Calculated results with some random noise added

| formula | space group | system | method | binding energy (positive if they attract) (Si_Hf(-1) + v_O(0) → Si_Hf–v_O(-1)) [eV] |
|---|---|---|---|---|
| monoclinic HfO2 | P21/c | Si on Hf's site next to a vacancy of O | approximate hybrid DFT (HSE06) | 0.8 |